A fitted model's guesses for materials that may not exist.

1. intermetallic YAg8Ga4 (space group I4/mmm, tetragonal): ML-r2SCAN meta-GGA imaginary part of the interband dielectric function at 3 eV 9.0
2. intermetallic Ti4Hg2Zn3 (space group P-3m1, trigonal): ML-r2SCAN meta-GGA imaginary part of the interband dielectric function at 3 eV 13.3
3. intermetallic SrIr4In8 (space group I4/mmm, tetragonal): ML-r2SCAN meta-GGA imaginary part of the interband dielectric function at 3 eV 10.4
4. Ta3Nb9Mo10As2 (space group Immm): ML-r2SCAN meta-GGA imaginary part of the interband dielectric function at 3 eV 23.0
5. Sc6SiS5 (space group F-43m, cubic): ML-r2SCAN+rVV10 imaginary part of the interband dielectric function at 3 eV 6.48
6. intermetallic Y6La5Ir (space group Cmmm, orthorhombic): ML-r2SCAN meta-GGA imaginary part of the interband dielectric function at 3 eV 10.0
7. intermetallic SrMg2Sn2 (space group I4/mmm, tetragonal): ML-r2SCAN meta-GGA imaginary part of the interband dielectric function at 3 eV 16.6
8. intermetallic Ag2ZnAl (space group P4/mmm, tetragonal): ML-r2SCAN meta-GGA imaginary part of the interband dielectric function at 3 eV 11.8
9. intermetallic Rh3CuGa2 (space group P-3m1, trigonal): ML-r2SCAN meta-GGA imaginary part of the interband dielectric function at 3 eV 12.5
10. Fe4Rh4Zn (space group I4/mmm): ML-r2SCAN meta-GGA imaginary part of the interband dielectric function at 3 eV 17.8
11. intermetallic Hf6Zr17Sc9Pt (space group P-1, triclinic): ML-r2SCAN meta-GGA imaginary part of the interband dielectric function at 3 eV 13.8
12. LaAgGa (space group Imm2): ML-r2SCAN meta-GGA imaginary part of the interband dielectric function at 3 eV 10.1